# Output of a DFT surrogate for known or invented materials (not simulated directly)

trigonal YbCu3Ir3RuAu4 in P-3, #147 by ML-r2SCAN → ρ × λ (best axis) 11.9 ×10⁻¹⁶ Ω m²